README: all listed values are machine-learned estimates of what the stated method would give and should not be cited as calculations or measurements. Some random noise has been added.

According to estimated r2SCAN, the best-site segregation energy for an interface between Pt2Ge and Si(111) containing an interstitial Al atom (remark: an idealized interface) equals -2.6 eV.
The estimated HSE06 value of the binding energy (separated minus paired, all defects neutral) for one Ag atom in an interstitial position as a nearest neighbour of one O atom in an interstitial position in GeO2 (P3121) is about 2.4 eV.
Here the segregation energy (best interface site versus semiconductor bulk, negative values favour pile-up) for interstitial Pt at the boundary between Si(001) and a film of LaGe (remark: an idealized interface) is given by estimated r2SCAN as -2.3 eV.
Entry for the Zn-on-Si substitution and Zn occupying one Si site side by side in SiGe, ordered as zinc blende (the real alloy is random): estimated HSE06 pair stabilization energy (energy saved by combining two neutral defects into a neutral complex) = 0.8 eV.
Estimated HSE06 predicts the pair binding energy (energy of the isolated neutral defects minus that of the neutral pair) for Cu at an interstitial site captured by a vacant O site in hexagonal La2O3 to be 2.6 eV.
Going by estimated HSE06, the pair binding energy for interstitial Zn in the first coordination shell of Sn substituting for Si in SiGe (remark: all defects neutral) should be 0.5 eV.
Using estimated HSE06, we find that the attachment energy (one extra neutral interstitial joining a neutral cluster, positive if bound) for a single Zr interstitial attached to the vacancy-dopant cluster Sb4V in Si is about 1.2 eV.
Estimated segregation energy (best interface site versus semiconductor bulk, negative values favour pile-up) for the Ga/SiGe(110) heterointerface hosting interstitial Ta (remark: an idealized interface) (estimated r2SCAN): about -3.00 eV.
The estimated r2SCAN functional places the interfacial segregation energy for Cr at an interstitial site in the interfacial region of Pt/Si(110) (remark: an idealized interface) at -1.1 eV.
For the binding energy (neutral pair relative to its separate neutral parts, positive if bound) of H substituting for P as a nearest neighbour of one Pt atom in place of a host Ga atom in GaP, estimated HSE06 yields about 1.5 eV.
[estimated HSE06] The total complex binding energy (summed formation energies of the neutral constituents minus that of the neutral cluster) for the dopant-decorated vacancy NAs3V in Si (Fd-3m) is 7.7 eV.
The sequential binding energy (energy with which the preformed neutral cluster holds one further neutral interstitial) that estimated HSE06 assigns to the defect in Si (Fd-3m) made by adding interstitial Li to a single Se4V defect is about 1.3 eV.
